Estimates for ideal, clean interfaces

| Formula | Method | Remark | Work of separation [J/m²] |
|---|---|---|---|
| HfN(100) (Fm-3m)/PdSb$_{2}$(110) (Pa-3) junction | estimated r2SCAN+rVV10 | - | 2 |
| Pm-3m HoHg(110) on P63/mmc AuSn(10-11) | estimated r2SCAN+rVV10 | - | 2.1 |
| LaZn(110) (Pm-3m)/Cs$_{2}$GeF$_{6}$(110) (Fm-3m) junction | estimated r2SCAN+rVV10 | this method failed a lab check: work of separation | 0.5 |
| AuZn(100) (Pm-3m)/Cr$_{5}$B$_{3}$(112) (I4/mcm) junction | estimated r2SCAN+rVV10 | - | 3.6 |
| Pbca ZnSb(010) on P63mc KSnAs(10-10) | estimated r2SCAN+rVV10 | - | 0.6 |
| MoSi$_{2}$(101) (I4/mmm)/InS(010) (Pnnm) junction | estimated r2SCAN+rVV10 | this method failed a lab check: work of separation | 1.8 |
| CsS(101) (Immm)/HfS$_{3}$(001) (P2$_{1}$/m) junction | estimated r2SCAN+rVV10 | - | 0.3 |
| NaCl(110)–Cr(110) interface | estimated r2SCAN+rVV10 | this method failed a lab check: a work of adhesion's change between two substrates | 0.7 |
| Ga(010) on V-ended V2AlC(0001) (211 MAX structure) | estimated r2SCAN+rVV10 | this method has passed no lab check, and failed one on pairs that react | 3.6 |
| CeO$_{2}$(110) (Fm-3m)/CuBr(110) (F-43m) junction | estimated r2SCAN+rVV10 | - | 1 |
| SmRh(110) (Pm-3m)/TiAl$_{3}$(112) (I4/mmm) junction | estimated r2SCAN+rVV10 | - | 2.9 |
| LaZn(110) (Pm-3m)/Ga$_{2}$O$_{3}$(01-12) (R-3c) junction | estimated r2SCAN+rVV10 | this method failed a lab check: work of separation | 2.4 |